Estimates, from a fitted model

Columns: ML-estimated electron effective mass [m₀]; ML-estimated thermal conductivity [W/mK]; ML-estimated average atomic volume [Å³]; ML-estimated Debye temperature [kelvin]
Rb4Ti3Se14: 1.03 0.75 29.4 160
La2HgS4 (Fd-3m): 0.318 1.1 25.9 210
AgAl5Te8: 0.433 1.6 30.6 200
Cd0.7Mg0.75In1.1Sn0.45O4: 0.245 4.9 12.19 420
Ag3Cu4In3Ge2S12: 0.168 0.9 21.1 260
Cs3GaTe3 (P21/c): 1.13 0.51 45.3 110
Ru0.8Rh0.2S1.95: 0.457 12 14.85 510
SbI: 0.221 0.9 37.5 120
ZnSrSi4O10: 0.493 2.0 13.41 480
Sc2Y4O9: 0.76 8 13.89 540
Sn0.95Eu0.05Te: 0.102 2.3 31.9 200
OP: 1.29 7.7 16.57 300
Sn3Cs5Sb8As3: 0.383 0.60 40.0 140
LuGaCO: 0.68 6.6 12.98 440
Hf0.84Al0.16N1.15: 0.56 14 11.52 470
ordered Al0.4Ga0.6Sb: 0.075 14 28.6 280
KGa0.567B5.103: 0.70 19 11.45 760
GeC (P63mc): 0.363 440 11.87 740
Pb0.42Ba0.58TiO3 (P4mm): 0.81 2.3 12.77 370
Cd2S: 0.168 1.5 22.8 190
SmBr2: 1.44 1.1 32.0 160
Al4In3GaP8: 0.310 10 22.2 400
InLiCl4: 0.60 1.3 24.8 190
MnSn2Te4: 0.307 0.8 30.3 170